Estimated by a model fitted to DFT

## α-quartz SiO2 (P3221), extra, interstitial fluorine atom paired with interstitial nitrogen
ML-estimated HSE06 results
remark: shallow levels aren't counted
distance of the +1/0 level below the conduction band: 5.82 eV

## monoclinic HfO2, Cd substituting for Hf paired with interstitial O
ML-predicted HSE06 results
remark: shallow levels aren't counted
transition level below conduction band (0/-1): 4.11 eV

## wurtzite GaN, Li on the Ga site paired with Na on the Ga site
surrogate HSE06 results
remark: shallow levels aren't counted
energy of the 0/-1 transition below the conduction band bottom: 2.1 eV

## InGaZnO4 (P2/m), Al_In-Be_In pair, an ordered alloy
ML-predicted HSE06 results
remark: shallow levels aren't counted
transition level below conduction band (+1/0): 2.49 eV